ML-r²SCAN with hybrid band edges predicts that the P0.8Pr0.2O2.3/GaN interface (remark: a learned potential made the glass; this method failed a lab check; 4f levels left out) has an electron tunneling barrier of 4.54 eV.
ML-r²SCAN+rVV10 predicts that C3H12BiCl3N6S3 (Cc) has a predicted band-gap energy of 3.31 eV.
ML-r²SCANh predicts that Mg3WN4 (Pmn21) (remark: without LO-TO splitting) has a highest phonon wavenumber at q = 0 (without LO–TO splitting) of 922 cm^-1.
ML-r²SCAN+rVV10 gives Y2NbTe3 (Cm) a rigidity modulus of 36.6 GPa.
ML-r²SCAN gives MnB2 (Pnma) an ε_inf of 25.7.
ML-r²SCAN+rVV10 predicts that amorphous Ge29In8S55Te8 (remark: a learned potential made the glass) has a Young's modulus of elasticity of 24.3 GPa.
ML-HSE predicts that Ba4BiTe2Br (I4/mmm) has a predicted band-gap energy of 1.12 eV.
ML-r²SCAN+rVV10 gives amorphous Hf52La35Ba7Si6 oxynitride with 14% N (remark: a learned potential made the glass) a formation energy of -3.38 eV per atom.
ML-r²SCAN+rVV10 with HSE06 band edges predicts that a Sn(100) coating on LaOBr(001) has a ΦBn of 1.50 eV.
ML-r²SCAN predicts that CaRu2Hf2 (P63/mmc) has a plasma frequency of 3.52 eV.
ML-r²SCAN, quasi-harmonic to first order predicts that Zr4CuSi (F-43m) has an αV/3 at room temperature (r2SCAN) of 8.6 ×10⁻⁶ K⁻¹.
ML-r²SCAN+rVV10 with HSE06 band edges predicts that NiAl(110) on Pb-ended PbTiO3(100) (tetragonal perovskite structure) has a ΦBn of 1.00 eV.
ML-r²SCAN+rVV10 with HSE06 band edges gives TiSe2/monolayer MoTe2 (remark: this method failed a lab check) a ΦBn of 1.38 eV.
ML-r²SCAN gives Ti16Nb7VNi8 (Ama2) a bulk modulus B0 of 153 GPa.
ML-r²SCAN+rVV10 predicts that Bi(0001)/monolayer α-In2Se3 (octahedral In down) has a work of adhesion W_adh for rigid separation of 0.35 J m⁻².
ML-r²SCAN+rVV10 predicts that amorphous Ti26.3Zr5.1Al2.4O66.3 (remark: a learned potential made the glass) has a formation energy of -3.36 eV per atom.
ML-r²SCAN with HSE06's shift gives amorphous Ge30S26Te44 (remark: a learned potential made the glass; this method failed a lab check) a predicted Tauc gap of 0.78 eV.
ML-r²SCAN predicts that the AuGa/O-terminated diamond(110) interface has an interface energy of 0.55 J m⁻².
ML-r²SCAN predicts that Zr6MoRh (I4/mmm) has a predicted band-gap energy of 0.00 eV.
ML-r²SCAN+rVV10 with HSE06 band edges gives a Sb vacancy defect (VSb) in Sb2Te2Se (R-3m) (in the growth environment that most promotes this defect) (remark: further charges may be stable) a formation energy (EF = Eg/2) of 0.06 eV.
ML-r²SCAN+rVV10 predicts that hexagonal WSe2(0001) with a bcc Na(110) overlayer (remark: this method failed a lab check) has an interface separation energy of 0.50 J m⁻².
ML-r²SCAN+rVV10 predicts that cubic Cu3Au(100) with a cubic SrF2(110) overlayer (remark: this method failed a lab check) has an interface separation energy of 0.76 J m⁻².
an ML model of a learned potential predicts that amorphous arsenic-antimony-tellurium-selenium (26 at.% As, 16 at.% Sb, 28 at.% Te and 30 at.% Se) has a volumetric mass density of 5.11 g cm⁻³.
ML-r²SCAN+rVV10 with HSE06 band edges gives the rock-salt LaBi(100)/zinc-blende AlSb(100) contact (remark: this method failed a lab check) a ΦBn of 1.18 eV.